All values below are estimates from a machine-learned model of what the named method would give, not calculations or measurements. Some random noise has been added.

The work of separation that estimated r2SCAN+rVV10 assigns to the In(101)/Mo-terminated Mo$_{2}$B(001) (CuAl2 structure) interface with 3.8e14 H atoms per square centimetre (remark: this method has passed no lab check, and failed one on pairs that react) is 2.4 J/m².
For Ru(0001) in contact with C-terminated WC(0001) (tungsten carbide structure) across an interface containing C at 9.6 atoms per nm² (remark: this method has passed no lab check, and failed one on pairs that react), estimated r2SCAN+rVV10 gives the film-substrate work of separation (including relaxation, with the impurity remaining on the surface where it is more stable) as 3.1 J/m².
The estimated r2SCAN+rVV10 result for the relaxed interfacial work of separation of a film of Nb(110) on TiN(110) (rock salt structure) with S at an areal density of 7.9 nm^-2 at the interface (remark: this method has passed no lab check, and failed one on pairs that react) is 2.14 J/m².
As for the Pt$_{3}$Sn(111)-on-SiO$_{2}$(0001) (quartz structure) interface carrying 10.9 Mg atoms per square nanometre (remark: not checked against measurements), the relaxed adhesion energy (work per area to split the interface, minimized over which surface keeps the impurity) with estimated r2SCAN comes out at 0.1 J/m².
If estimated r2SCAN is used for Ru(0001) in contact with SiO$_{2}$(101) (α-cristobalite structure) across an interface containing F at a coverage of 0.75 ML (remark: not checked against measurements), the resulting relaxed adhesion energy (work per area to split the interface, minimized over which surface keeps the impurity) is 0.0 J/m².
Note on the Al(001)/Al$_{2}$O$_{3}$(0001) (corundum structure) junction incorporating Cr at a dose of 5.1e14 cm^-2 (remark: not checked against measurements): interfacial work of separation (both surfaces relaxed, impurity retained by the one that binds it more strongly) with estimated r2SCAN is about 1.2 J/m².
For reference, the estimated r2SCAN+rVV10 relaxed work of adhesion for Ni(001) on LiF(110) (rock salt structure) with 8.2 atoms of F per square nanometre between them (remark: this method failed a lab check: a work of adhesion's change between two substrates) is about 0.8 J/m².
Within estimated r2SCAN, the interfacial work of separation (both surfaces relaxed, impurity retained by the one that binds it more strongly) for Rh(111) deposited over 0.23 ML of Si on LiF(110) (rock salt structure) (remark: not checked against measurements) comes to 0.5 J/m².
For a layer of Au(111) on a substrate of Ga$_{2}$O$_{3}$(11$\bar{2}$0) (corundum structure) with 3.9 atoms/nm² of Ti sandwiched between them (remark: not checked against measurements), the relaxed work of separation expected from estimated r2SCAN is 1.1 J/m².
Turning to CuAu(101) deposited over Cl at a dose of 5.6e14 cm^-2 on Nb$_{2}$C(01$\bar{1}$1) (anti-CdI2 structure) (remark: this method has passed no lab check, and failed one on pairs that react), the estimated r2SCAN+rVV10 relaxed adhesion energy (work per area to split the interface, minimized over which surface keeps the impurity) amounts to about 0.6 J/m².
Estimated r2SCAN+rVV10 predicts the interfacial work of separation (both surfaces relaxed, impurity retained by the one that binds it more strongly) for the Sn(100)/MoO$_{2}$(010) (tugarinovite structure) junction incorporating a sheet density of 1.2e15 Cl atoms per cm² (remark: this method has passed no lab check, and failed one on pairs that react) to be 0.8 J/m².
Here the relaxed separation energy per unit area for the RuAl(110)/TaB(111) (CrB structure) stack with a sheet density of 8.8e14 B atoms per cm² between the layers (remark: not checked against measurements) is given by estimated r2SCAN as 3.9 J/m².
